ML estimates (not calculations).

ML-DD-RSH-CAM run on Ba1 Ge1 O8 P2 (C2/m), K at the Ba position (remark: further charges may be stable) finished: (0/-) charge transition level above the VBM = 2.15 eV
ML-HSE06 run on O3 Te1 Ti1 (P21/m), N at the O position (remark: further charges may be stable) finished: (0/-) charge transition level above the VBM = 0.43 eV
ML-r2SCAN+rVV10 with HSE06 band edges run on Li2CdSnS4 (Pmn21), S vacancy (remark: further charges may be stable) finished: (0/-) charge transition level above the VBM = 2.90 eV
ML-r2SCAN with HSE06 band edges run on scheelite zirconium germanate, Nb at the Zr position (remark: further charges may be stable) finished: (0/-) charge transition level above the VBM = 5.47 eV
ML-r2SCAN with HSE06 band edges run on Ba4 Br2 F8 O9 Pd2 Re4 (C2/m), Re vacancy (remark: further charges may be stable) finished: (0/-) charge transition level above the VBM = 0.85 eV
ML-DD-RSH-CAM run on lanthanum zirconate (Fd-3m), Mg at the La position (remark: further charges may be stable) finished: (0/-) charge transition level above the VBM = 1.66 eV
ML-r2SCAN+rVV10 with HSE06 band edges run on Cd3 Cu2 Ge2 S8 (P-4), Cu vacancy (remark: further charges may be stable) finished: (0/-) charge transition level above the VBM = 0.13 eV
ML-DD-RSH-CAM run on Mo1 O6 Sr2 Zn1 (P-3c1), Li at the Sr position (remark: further charges may be stable) finished: (0/-) charge transition level above the VBM = 1.67 eV
ML-HSE06 run on zinc-blende aluminum nitride, C at the N position (remark: further charges may be stable) finished: (0/-) charge transition level above the VBM = 1.97 eV
ML-r2SCAN with HSE06 band edges run on Al1 P2 Tl1 (R3m), P-on-Al antisite (remark: further charges may be stable) finished: (0/-) charge transition level above the VBM = 1.28 eV
ML-HSE06 run on Mg1 O3 Pb1 (C2/m), C at the O position (remark: further charges may be stable) finished: (0/-) charge transition level above the VBM = 2.32 eV
ML-HSE06 run on Sn3RuS4 (P63mc), In on Sn's site (remark: further charges may be stable) finished: (0/-) charge transition level above the VBM = 0.44 eV
ML-HSE06 run on ordered MgSn0.5Si0.5P2 (I-4), Sb at the Sn position (remark: further charges may be stable) finished: (0/-) charge transition level above the VBM = 2.10 eV
ML-r2SCAN with HSE06 band edges run on CaH2P2O7 (C2/c), interstitial O (remark: further charges may be stable) finished: (0/-) charge transition level above the VBM = 3.01 eV
ML-HSE06 run on orthorhombic scandium tungstate, vanadium at the Sc position (remark: further charges may be stable) finished: (0/-) charge transition level above the VBM = 4.56 eV
ML-DD-RSH-CAM run on Au2 Ba1 O8 Sr4 (I4/mmm), N at the O position (remark: further charges may be stable) finished: (0/-) charge transition level above the VBM = 3.28 eV
ML-r2SCAN with HSE06 band edges run on Ba1 O3 Zn2 (Immm), F at the O position (remark: further charges may be stable) finished: (0/-) charge transition level above the VBM = 3.18 eV
ML-r2SCAN with HSE06 band edges run on gallium(III) phosphide (F-43m), C at the P position (remark: further charges may be stable) finished: (0/-) charge transition level above the VBM = 0.04 eV
ML-HSE06 run on Mg1 S3 Zn2 (Cc), S-on-Mg antisite (remark: further charges may be stable) finished: (0/-) charge transition level above the VBM = 2.13 eV
ML-r2SCAN+rVV10 with HSE06 band edges run on cadmium selenide (F-43m), N at the Se position (remark: further charges may be stable) finished: (0/-) charge transition level above the VBM = 0.17 eV
ML-DD-RSH-CAM run on As3 Ga2 K2 (P21/c), K interstitial (remark: further charges may be stable) finished: (0/-) charge transition level above the VBM = 1.70 eV
ML-HSE06 run on Pt1 Sb1 Tb1 (F-43m), C at the Sb position (remark: further charges may be stable; 4f levels left out) finished: (0/-) charge transition level above the VBM = 0.02 eV
ML-r2SCAN+rVV10 with HSE06 band edges run on ordered CdSe0.75S0.25 (Pmn21), Cu at the S position (remark: further charges may be stable) finished: (0/-) charge transition level above the VBM = 1.64 eV
ML-r2SCAN+rVV10 with HSE06 band edges run on MgZnTeSe (R3m), N on Se's site (remark: further charges may be stable) finished: (0/-) charge transition level above the VBM = 0.13 eV
ML-r2SCAN with HSE06 band edges run on lithium hexafluoroantimonate(V) (R-3), S at the F position (remark: further charges may be stable) finished: (0/-) charge transition level above the VBM = 6.01 eV
ML-HSE06 run on Rb2Li2GeO4 (Amm2), Ge on Li's site (remark: further charges may be stable) finished: (0/-) charge transition level above the VBM = 4.57 eV
ML-r2SCAN+rVV10 with HSE06 band edges run on Al3 As4 B1 (P-43m), Mg at the Al position (remark: further charges may be stable) finished: (0/-) charge transition level above the VBM = 0.09 eV
ML-r2SCAN+rVV10 with HSE06 band edges run on I2 O6 Se1 (C2/c), O vacancy (remark: further charges may be stable) finished: (0/-) charge transition level above the VBM = 1.97 eV
ML-DD-RSH-CAM run on Li28 Rb1 Sb7 Se4 (P-1), Al at the Li position (remark: further charges may be stable) finished: (0/-) charge transition level above the VBM = 1.95 eV
ML-DD-RSH-CAM run on Hf2 N2 S1 (P-3m1), Nb at the Hf position (remark: further charges may be stable) finished: (0/-) charge transition level above the VBM = 1.89 eV
ML-r2SCAN+rVV10 with HSE06 band edges run on Dy1 K1 S2 (R-3m), Ca at the Dy position (remark: further charges may be stable; 4f levels left out) finished: (0/-) charge transition level above the VBM = 0.44 eV
ML-HSE06 run on ordered CsIn0.5Al0.5Te2 (I-4), Sn at the In position (remark: further charges may be stable) finished: (0/-) charge transition level above the VBM = 1.67 eV